{"compound": "indium monoiodide", "space_group": "Pnma", "system": "H interstitial (H_i)", "method": "an ML model of the study of a defect (r2SCAN, against HSE06's band edges)", "remark": "further charges may be stable", "defect's formation energy in mid-gap, under the growth that favours it [eV]": 1.63}
{"compound": "dizinc titanate", "space_group": "P4322", "system": "Cl-for-O substitution (ClO), under the most favorable growth conditions for the defect", "method": "ML-r2SCAN with HSE06 band edges", "remark": "further charges may be stable", "formation energy with Fermi level in mid gap [eV]": 0.27}
{"compound": "magnesium diselenite", "space_group": "Pbcn", "system": "H interstitial (H_i), under the most favorable growth conditions for the defect", "method": "ML-r2SCAN with HSE06 band edges", "remark": "further charges may be stable", "formation energy with Fermi level in mid gap [eV]": 1.30}
{"compound": "In8As7P", "space_group": "F-43m", "system": "Ge interstitial (Ge_i), under the most favorable growth conditions for the defect", "method": "ML-r2SCAN+rVV10 with HSE06 band edges", "remark": "further charges may be stable", "formation energy with Fermi level in mid gap [eV]": 2.04}
{"compound": "Ge2SeS", "space_group": "Pmc21", "system": "Ga-for-Ge substitution (GaGe), under the most favorable growth conditions for the defect", "method": "ML-r2SCAN+rVV10 with HSE06 band edges", "remark": "further charges may be stable", "formation energy with Fermi level in mid gap [eV]": 0.94}
{"compound": "TaVO5", "space_group": "P21/c", "system": "Si-for-vanadium substitution (Si_V), under the most favorable growth conditions for the defect", "method": "ML-r2SCAN with HSE06 band edges", "remark": "further charges may be stable", "formation energy with Fermi level in mid gap [eV]": 0.71}
{"compound": "C11H11NO2", "space_group": "P21/m", "system": "interstitial O, in the growth that favours it most", "method": "ML-r2SCAN with HSE06 band edges", "remark": "further charges may be stable", "formation energy with Fermi level in mid gap [eV]": 1.83}
{"compound": "C12H19NO2", "space_group": "Cc", "system": "F-for-O substitution (FO), under the most favorable growth conditions for the defect", "method": "ML-r2SCAN with HSE06 band edges", "remark": "further charges may be stable", "formation energy with Fermi level in mid gap [eV]": 1.79}